Neural-network predictions for known or invented materials:

ML-r2SCAN gives Cu2Zr7O16 [R-3] an optical reflectivity at photon energies below E_g of 0.17.
ML-r2SCAN+rVV10 predicts that Cs3K2Y3Ga2Se9 [Cmm2] has a predicted min. direct gap (incl. SOC) of 1.5 eV.
ML-r2SCAN predicts that SrP2O6 [P21] has a longitudinal sound velocity of 5.2 km s⁻¹.
ML-r2SCAN+rVV10 gives K2AgSbCl6 [R3] a m_h* (∥ c) of 0.7 mₑ.
ML-r2SCAN+rVV10 shifted to the HSE06 gap predicts that K2HgBr2Cl2 [Cmmm] has a double refraction for 589 nm light of 0.13.
ML-r2SCAN with HSE06 band edges predicts that a Cu substitutional on Mg (CuMg) in Mg2Si [Fm-3m] (Δμ at the growth limit of lowest defect ΔH_f) (remark: further charges may be stable) has a formation energy E_f of the defect with charge 0 for a Fermi level at the top of the valence band of 1.4 eV.
ML-r2SCAN+rVV10 predicts that NiPtBa4 [P2/m] has a cell volume per atom of 44 Å3/atom.
ML-r2SCAN gives LaGa8GeIr3 [Cmm2] a reflectance (λ = 550 nm) of 50 %.
ML-r2SCAN gives BaCo2B2 [I4/mmm] a luminous transmittance of a 10 nm thick film of 40 %.
ML-r2SCAN gives AlGa3Co2Pd2Pt8 [Pmm2] a spin polarization ratio at the Fermi level of -20 %.
ML-r2SCAN+rVV10 and r2SCAN gives SrMg5As4 [Pca21] a polaron binding energy for electrons of 24 meV.
ML-r2SCAN and HSE06 gives MgZnIrO5 [C2/c] a sum of IR intensities of 9373 km/mol.
ML-r2SCAN gives BaTi(AsO4)2 [P-3] a m_h* (∥ c) of 5 mₑ.
ML-r2SCAN with spin–orbit coupling predicts that ZnK2F4 [P21/m] has a spin splitting ΔE_VB of 0.0 meV.
ML-r2SCAN gives ZrNbAsP [P-6m2] an ε_2^inter(0.5 eV) of 31.
ML-r2SCAN with spin–orbit coupling predicts that GeO(SO4) [Pnma] has a conduction-band spin-splitting constant α of 0.000 eV Å.